Approximate values from a learned model for possibly hypothetical materials (not first-principles results)

W7Se6S8 [P-62c] was studied in ML-r²SCAN+rVV10, where its average linear thermal expansion coefficient at 300 K equals 7.1 ppm/°C. BaSrGe [Pnma] was studied in ML-r²SCAN, quasi-harmonic to first order, where its average linear CTE at 300 K (r2SCAN) equals 15.2 ppm/°C. Sc6As3SeS2 [Pmn21] was studied in ML-r²SCAN+rVV10, where its average linear thermal expansion coefficient at 300 K equals 11.0 ppm/°C. Lu2C7N9 [R-3] was studied in ML-r²SCAN, quasi-harmonic to first order, where its average linear CTE at 300 K (r2SCAN) equals 9.1 ppm/°C. BiAlAs2 [P-4m2] was studied in ML-r2SCAN, where its average linear thermal expansion coefficient at 300 K equals 5.6 ppm/°C. Within ML-r²SCAN, quasi-harmonic to first order, CaZr2O2N2 [Cmc21] is found to have an average linear CTE at 300 K (r2SCAN) of 7.8 ppm/°C. Within ML-r²SCAN, quasi-harmonic to first order, Mg2Bi [P4/nmm] is found to have an average linear CTE at 300 K (r2SCAN) of 21.6 ppm/°C. Within ML-r²SCAN, quasi-harmonic to first order, Th2C2In [C2/c] is found to have an average linear CTE at 300 K (r2SCAN) of 7.1 ppm/°C. Na2Al2Se3S [C2] was studied in ML-r2SCAN, where its average linear thermal expansion coefficient at 300 K equals 14.5 ppm/°C. GaSbO4 [Cmmm] was studied in ML-r²SCAN, quasi-harmonic to first order, where its average linear CTE at 300 K (r2SCAN) equals 5.3 ppm/°C. Within ML-r²SCAN, quasi-harmonic to first order, Ca3ZnSi2 [P21/m] is found to have an average linear CTE at 300 K (r2SCAN) of 14.5 ppm/°C. Cr3Te2S2 [R-3] was studied in ML-r2SCAN, where its average linear thermal expansion coefficient at 300 K equals 13.8 ppm/°C. Ba2Ra4Ta3N9 [C2/c] was studied in ML-r2SCAN, where its average linear thermal expansion coefficient at 300 K equals 10.7 ppm/°C. ReMo4W3S16 [P1] was studied in ML-r²SCAN+rVV10, where its average linear thermal expansion coefficient at 300 K equals 7.1 ppm/°C. Ba3Ga2Cu4As4Se2 [C2/m] was studied in ML-r²SCAN+rVV10, where its average linear thermal expansion coefficient at 300 K equals 15.2 ppm/°C. Within ML-r2SCAN, ScGaO3 [Pnma] is found to have an average linear thermal expansion coefficient at 300 K of 8.2 ppm/°C.